Predictions of a model fitted to DFT (not simulated directly):

Task: estimate the ML-r²SCAN result for Ti3Sb4O12 [I-43d].
Answer: predicted direct band gap deformation potential ∂E_g,dir/∂ln V 1.1 eV

Task: estimate the ML-r2SCAN+U+rVV10 result for ZnTi3O7 [R-3].
Answer: predicted direct band gap deformation potential ∂E_g,dir/∂ln V -0.5 eV

Q: What does ML-r²SCAN give for Na2HfF6 [Amm2]?
A: The predicted direct band gap deformation potential ∂E_g,dir/∂ln V is -1.7 eV.

Task: estimate the ML-r2SCAN+U result for Ta3FeO7 [P21].
Answer: predicted direct band gap deformation potential ∂E_g,dir/∂ln V 1.7 eV

Task: estimate the ML-r²SCAN result for Y2Cu2O2TeSe [P4mm].
Answer: predicted direct band gap deformation potential ∂E_g,dir/∂ln V -4.4 eV

Q: What does ML-r2SCAN+U give for Ni(VO)2(PO4)2 [P21/c]?
A: The predicted direct band gap deformation potential ∂E_g,dir/∂ln V is 1.5 eV.

Task: estimate the ML-r²SCAN result for AgHgAlF6 [P-31c].
Answer: predicted direct band gap deformation potential ∂E_g,dir/∂ln V 2.8 eV

Q: What does ML-r2SCAN+U give for Sr4CoNbO8 [Cmmm]?
A: The predicted direct band gap deformation potential ∂E_g,dir/∂ln V is -2.0 eV.

Task: estimate the ML-r2SCAN+rVV10 result for BiOF2 [Pca21].
Answer: predicted direct band gap deformation potential ∂E_g,dir/∂ln V 0.1 eV

Q: What does ML-r²SCAN give for MgCuW2O8 [P-1]?
A: The predicted direct band gap deformation potential ∂E_g,dir/∂ln V is 2.3 eV.

Q: What does ML-r²SCAN give for Fr2Rb2IrO4 [C2/m]?
A: The predicted direct band gap deformation potential ∂E_g,dir/∂ln V is 0.4 eV.

Task: estimate the ML-r2SCAN+rVV10 result for K4Ru2OBr10 [I4/mmm].
Answer: predicted direct band gap deformation potential ∂E_g,dir/∂ln V 0.6 eV

Task: estimate the ML-r2SCAN+U result for Cu(VO)2(PO4)2 [C2/m].
Answer: predicted direct band gap deformation potential ∂E_g,dir/∂ln V 1.0 eV

Q: What does ML-r²SCAN give for AlIn2Ga3O9 [C2/c]?
A: The predicted direct band gap deformation potential ∂E_g,dir/∂ln V is -5.8 eV.

Q: What does ML-r2SCAN+U give for CdCoTe3O8 [C2]?
A: The predicted direct band gap deformation potential ∂E_g,dir/∂ln V is 1.8 eV.

Q: What does ML-r²SCAN give for Sc4Ta3In2Cu5O19 [P-1]?
A: The predicted direct band gap deformation potential ∂E_g,dir/∂ln V is -2.5 eV.

Q: What does ML-r2SCAN+rVV10 give for Li2MgSnTe4 [R3]?
A: The predicted direct band gap deformation potential ∂E_g,dir/∂ln V is 0.4 eV.

Q: What does ML-r2SCAN+U+rVV10 give for ZnCr2F12 [P-1]?
A: The predicted direct band gap deformation potential ∂E_g,dir/∂ln V is 0.5 eV.

Task: estimate the ML-r2SCAN+rVV10 result for MgBeZnCdTe4 [Cm].
Answer: predicted direct band gap deformation potential ∂E_g,dir/∂ln V -3.7 eV

Task: estimate the ML-r2SCAN+rVV10 result for LiCd4In3Ag2S4O6 [Amm2].
Answer: predicted direct band gap deformation potential ∂E_g,dir/∂ln V -1.2 eV

Task: estimate the ML-r²SCAN result for Sr5Cu2N4 [P4/ncc].
Answer: predicted direct band gap deformation potential ∂E_g,dir/∂ln V -0.1 eV

Task: estimate the ML-r²SCAN result for MgZrPd2Sb2 [I-42d].
Answer: predicted direct band gap deformation potential ∂E_g,dir/∂ln V -0.7 eV

Q: What does ML-r²SCAN give for YIn3Mo4S16F4 [R3]?
A: The predicted direct band gap deformation potential ∂E_g,dir/∂ln V is 0.5 eV.